Approximate values from a learned model for possibly hypothetical materials (not first-principles results)

CeZn2Cr3In2Se10 (Cmc21) | ML-hybrid DFT (HSE06) | predicted band gap: 0.13 eV
amorphous Si51Al31B18 oxynitride with 78% N | ML-r2SCAN+rVV10 (remark: a learned potential made the glass) | ΔE_form: -1.49 eV atom⁻¹
NiAl in contact with Si(100), with interfacial Mo | ML-r2SCAN with HSE06 band edges (remark: this method failed a lab check) | electron Schottky barrier: 0.49 eV
Ca8Sb3As4P (Pc), (101) surface plane | ML-r2SCAN+rVV10 | IP: 3.55 eV
PdOsIr (P63/mmc), (10-12) surface | ML-DFT (r2SCAN) | vacuum work function: 5.30 eV
monolayer BiOI on As(01-12) | ML-r2SCAN+rVV10 | work of separation without relaxation: 0.27 J m-2
Y3Zn2Si4Bi9Se28 (P21/c) | ML-DFT (r2SCAN) | static dielectric constant: 29.6
amorphous SiO2/HfO2 with a mixed-oxide dipole layer (75% Nd, 25% B) | ML-DFT (r2SCAN) (remark: a learned potential made the glass; this method failed a lab check; the HfO2 is largely crystalline) | gate threshold voltage shift: -0.478 V
P6/mmm LaCu2(10-10) on F-43m BAs(110) | ML-r2SCAN+rVV10 with HSE06 band edges (remark: this method failed a lab check) | electron Schottky barrier: 1.35 eV
face-centered cubic molybdenum, gallium dissolved at low concentration | ML-DFT (r2SCAN) | dissolution energy from the elemental solute: -0.26 eV
BaAc2O4 (Pnma), interstitial Ba | ML-DD-RSH-CAM (remark: further charges may be stable) | (+1/0) defect level above the top of the valence band: 5.28 eV
amorphous P62B19N8O11 at 2.525 g/cm³ | ML-r2SCAN+rVV10 (remark: a learned potential made the glass) | Young's modulus E: 118 GPa
SrYb2Ag2 (C2/m) | ML-DFT (r2SCAN) | enthalpy of formation: -0.21 eV atom⁻¹
AlDy2Te4 (P2/m), (001) surface plane | ML-DFT (r2SCAN) (remark: 4f levels left out) | IP: 5.04 eV
BaSnO3(110) (Pm-3m)/NiCl2(0001) (R-3m) heterointerface | ML-r2SCAN+rVV10 with HSE06 band edges | valence band step from NiCl2 to BaSnO3: 0.51 eV
MnGe2 (Cmcm) | ML-DFT (r2SCAN) | intrinsic resistivity at 300 K: 49 μΩ·cm
junction between Al0.3125Ga0.6875As0.875Sb0.125 and Hg0.3125Zn0.6875S0.0625Se0.9375 on a (001) GaAs substrate | ML-HSE06 + SOC (remark: this method failed a lab check) | conduction band step from Al0.3125Ga0.6875As0.875Sb0.125 to Hg0.3125Zn0.6875S0.0625Se0.9375: -0.80 eV
K3BiMg2O6 (R-3c) | ML-DFT (r2SCAN) | predicted band gap: 2.37 eV
Zn(0001) (P63/mmc) contact on Ge2Sb2Te5(0001) (P-3m1) | ML-r2SCAN+rVV10 with HSE06 band edges (remark: this method failed a lab check) | electron Schottky barrier: -0.09 eV
Cu in Rh at 550 K | ML-DFT (r2SCAN) | grain boundary segregation free energy: -0.23 eV
a-Sb76Ag24 | ML-DFT (r2SCAN) (remark: a learned potential made the glass) | static dielectric constant: 35.1
ZnHfO3 (R-3), (3-2-12) surface plane | ML-DFT (r2SCAN) | IP: 6.83 eV
Ac4PdO7 (C2/m), (20-1) surface plane, from the bulk band edges | ML-hybrid DFT (HSE06) | IP: 5.13 eV
SrCa2Ni6As6 (C2/m) | ML-hybrid DFT (HSE06) | predicted band gap: 0.00 eV
hydrogen in tungsten at 850 K | ML-DFT (r2SCAN) | grain boundary segregation free energy: -1.37 eV
TiTe2–GeSe monolayer interface | ML-r2SCAN+rVV10 with HSE06 band edges (remark: this method failed a lab check) | electron Schottky barrier: 1.62 eV
Pt(111) on Li2O(111) (antifluorite structure) | ML-r2SCAN+rVV10 with HSE06 band edges | electron Schottky barrier: 5.45 eV
Yb3Si5 in contact with 6H-SiC(000-1) | ML-r2SCAN with HSE06 band edges (remark: this method failed a lab check) | electron Schottky barrier: 1.89 eV
amorphous La71Si20Co9 oxide | ML-r2SCAN+rVV10 (remark: a learned potential made the glass) | density: 5.69 g/cm^3
GeOSe (C2) | ML-DFT (r2SCAN) | shear modulus μ: 12.6 GPa
a-Si0.75Ca0.25O0.75N0.67 | ML-DFT (r2SCAN) (remark: a learned potential made the glass) | static dielectric constant: 8.8
Fm-3m HfO2(110) on Cmcm MgTi2O5(001) | ML-r2SCAN+rVV10 with HSE06 band edges | valence band step from MgTi2O5 to HfO2: 0.62 eV